Estimates from a network trained on simulations for materials that may not exist (not simulated directly).

When Ba4P2S (Cc) is calculated with ML-r2SCAN+rVV10 shifted to the HSE06 gap, the refractive index at 589 nm is 3.28.